Estimated by a model fitted to DFT

ML-r2SCAN+rVV10 run on orthorhombic Ca₃VN₃ (100) on a monoclinic HfZrO₄ (001) [ferroelectric hafnia (100)] substrate finished: work of separation per unit area = 1.5 J/m^2
ML-r2SCAN+rVV10 run on cubic VN (100) on a cubic RuS₂ (100) substrate (remark: this method failed a lab check: work of separation) finished: work of separation per unit area = 1.3 J/m^2
ML-r2SCAN+rVV10 run on rhombohedral HgIn (101̄4) on a rhombohedral BaNiF₆ (112̄0) substrate (remark: this method failed a lab check: work of separation) finished: work of separation per unit area = 1.8 J/m^2
ML-r2SCAN+rVV10 run on I4/mmm In(101) on P63/m PrBr3(10-10) (remark: this method failed a lab check: work of separation) finished: work of separation per unit area = 0.2 J/m^2
ML-r2SCAN+rVV10 run on orthorhombic MoP₂ (021) on a fcc Ag (110) substrate finished: work of separation per unit area = 1.8 J/m^2
ML-r2SCAN+rVV10 run on TiN (001) coating on orthorhombic perovskite-type LaInO₃ (010) (remark: this method failed a lab check: a work of adhesion's change between two substrates) finished: interface separation energy = 2.5 J/m^2
ML-r2SCAN+rVV10 run on bcc Li (110) on a cubic Mg₃NF₃ (100) substrate (remark: this method failed a lab check: work of separation) finished: work of separation per unit area = 0.7 J/m^2
ML-r2SCAN+rVV10 run on hexagonal Hf₅Al₃N (0001) on a CrB-type NiB (111) substrate finished: work of separation per unit area = 3.7 J/m^2
ML-r2SCAN+rVV10 run on Fm-3m Al(111) on I4/m Nb5Se4(100) finished: work of separation per unit area = 0.6 J/m^2
ML-r2SCAN+rVV10 run on tetragonal NbP (001) on a tetragonal FeF₂ (001) substrate (remark: this method failed a lab check: work of separation) finished: work of separation per unit area = 2.5 J/m^2
ML-r2SCAN+rVV10 run on orthorhombic Ag₂BaSnS₄ (010) on an InSe (0001) (P6₃/mmc) substrate finished: work of separation per unit area = 0.2 J/m^2
ML-r2SCAN+rVV10 run on cubic Fe (110) on an orthorhombic Bi₂TeO₅ (100) substrate (remark: this method failed a lab check: work of separation) finished: work of separation per unit area = 2.1 J/m^2